Rough figures, taken from calculations and perturbed at random

According to approximate HSE06, substitutional lanthanum on the aluminum sublattice paired with titanium substituting for aluminum in alpha-Al2O3 [R-3c] has a transition level above valence band (-1/-2) of 7.67 eV.

According to approximate r2SCAN, vacancy-assisted Se on S sites (with V_S) with charge 0 in MoS2 (bulk 2H) (remark: At the highest saddle the closed shell isn't the lowest electronic state; If the spin changes on the way, to 2 unpaired electrons, the barrier in r2SCAN could be as low as 2.49 eV; If the spin changes on the way, to 2 unpaired electrons, the barrier in HSE06 could be as low as 2.41 eV) has a rate-limiting migration barrier (within the (0 0 1) plane) of 2.89 eV.

At the approximate HSE06 level, scandium in place of one zirconium atom next to a V_O vacancy in monoclinic ZrO2 (remark: the host may rearrange around Sc_Zr(+1)) shows a pair binding energy for a Fermi level at the host's own trapped hole's level of 0.21 eV.

At the approximate HSE06 level, Si occupying one Hf site directly beside La at a site normally held by Zr in HfZrO4 [Pc] (an ordered alloy) shows a defect-pair binding energy for La_Zr(-1) + Si_Hf(+1) → La_Zr–Si_Hf(0) of 0.92 eV.